Output of a DFT surrogate for possibly hypothetical materials:

When K2Rb3NaSe3 (Pnma, No. 62) is calculated with ML-r²SCAN+rVV10 and r²SCAN, the IR intensity of the most intense mode is 153 km/mol.
We ran ML-r2SCAN on In2Mo3O12 (Pbcn) and found that its IR intensity of the most intense mode is 3214 km/mol.
When LiLa(SeN2)2 (P21/m, No. 11) is calculated with ML-r2SCAN, the IR intensity of the most intense mode is 2084 km/mol.
We ran ML-r2SCAN on BaSrGaSbO6 (R3, No. 146) and found that its IR intensity of the most intense mode is 1786 km/mol.
We ran ML-r2SCAN on KBaVO4 (Pnma, No. 62) and found that its IR intensity of the most intense mode is 1121 km/mol.
When Co2TaO3(AsO4) (Cm, No. 8) is calculated with ML-r²SCAN+U and HSE06, the IR intensity of the most intense mode is 1389 km/mol.
We ran ML-r²SCAN+rVV10 and HSE06 on KCeSe2 (R-3m, No. 166) and found that its IR intensity of the most intense mode is 590 km/mol.
We ran ML-r²SCAN+U and HSE06 on Cs2AmCl6 (R3m) and found that its IR intensity of the most intense mode is 431 km/mol.
When Sn5(PO4)6 (R-3) is calculated with ML-r²SCAN and HSE06, the IR intensity of the most intense mode is 7194 km/mol.
When La5Mo4O16 (P1, No. 1) is calculated with ML-r²SCAN+U and HSE06, the IR intensity of the most intense mode is 2696 km/mol.
When Ba2La2NbSbO10 (Pnma, No. 62) is calculated with ML-r2SCAN, the IR intensity of the most intense mode is 1751 km/mol.
We ran ML-r2SCAN on CsRbPaVO6 (Pnma, No. 62) and found that its IR intensity of the most intense mode is 2526 km/mol.
When Cu8SiO6 (P63cm) is calculated with ML-r2SCAN, the IR intensity of the most intense mode is 1615 km/mol.
We ran ML-r²SCAN+U and HSE06 on MnGaO(PO4) (P21/c, No. 14) and found that its IR intensity of the most intense mode is 814 km/mol.
When RaMnPF (P4/nmm, No. 129) is calculated with ML-PBEsol+U, the IR intensity of the most intense mode is 543 km/mol.
We ran ML-r2SCAN on Sr2Zn2O2TeSe (P3m1, No. 156) and found that its IR intensity of the most intense mode is 1242 km/mol.
We ran ML-r2SCAN on potassium pyrosulfate (C2/c, No. 15) and found that its IR intensity of the most intense mode is 1142 km/mol.
When Cd2Zn2PoSe3 (C2, No. 5) is calculated with ML-r²SCAN+rVV10 and r²SCAN, the IR intensity of the most intense mode is 275 km/mol.
We ran ML-r2SCAN on Ga6Al4O15 (C2/m) and found that its IR intensity of the most intense mode is 2576 km/mol.
When beryllium sulfide (P63mc, No. 186) is calculated with ML-r2SCAN, the IR intensity of the most intense mode is 666 km/mol.
We ran ML-r2SCAN on Ca2Sc4Se7S (P21, No. 4) and found that its IR intensity of the most intense mode is 1214 km/mol.
We ran ML-r2SCAN on Na2Ti(NO3)6 (R-3, No. 148) and found that its IR intensity of the most intense mode is 7747 km/mol.
When AgGaSi3O8 (P21/c, No. 14) is calculated with ML-r2SCAN, the IR intensity of the most intense mode is 1308 km/mol.
We ran ML-r²SCAN+U and HSE06 on Rb2NaNiO4 (P21/m, No. 11) and found that its IR intensity of the most intense mode is 603 km/mol.
We ran ML-r2SCAN on InSbF6 (P1) and found that its IR intensity of the most intense mode is 456 km/mol.
We ran ML-r²SCAN+rVV10 and r²SCAN on Ge4H12BKO12Sr (P1, No. 1) and found that its IR intensity of the most intense mode is 3322 km/mol.
When tricalcium magnesium disilicate (C2/c, No. 15) is calculated with ML-r2SCAN, the IR intensity of the most intense mode is 1105 km/mol.
When PbCu4(SeO3)4Br2 (C2/c, No. 15) is calculated with ML-r²SCAN+U and HSE06, the IR intensity of the most intense mode is 2215 km/mol.
We ran ML-r2SCAN on YGa3(BO3)4 (R32) and found that its IR intensity of the most intense mode is 6544 km/mol.
When Zr5W2O12 (Pmn21, No. 31) is calculated with ML-r²SCAN+U and HSE06, the IR intensity of the most intense mode is 3100 km/mol.
When C24H32CdN4O14S2 (P-1, No. 2) is calculated with ML-r2SCAN, the IR intensity of the most intense mode is 5530 km/mol.
We ran ML-r²SCAN+rVV10 and r²SCAN on CH4IrO2 (P21/c, No. 14) and found that its IR intensity of the most intense mode is 902 km/mol.